1. Mg(N3)2 (Fddd): ML-HSE06, on the structure from r2SCANh ion-clamped dielectric constant from the HSE06 hybrid functional 2.72
2. Rb2Bi3Se6 (C2/m): ML-r2SCAN+rVV10, from the Fermi surface mean plasma energy ħω_p 1.50 eV
3. Zr3Cu4Si2 on InAlAs2(110): ML-r2SCAN interfacial energy 0.59 J m-2
4. amorphous Al41Mg36La23 oxynitride with 19% N: ML-r2SCAN (remark: a learned potential made the glass) ΔE_form -2.71 eV/atom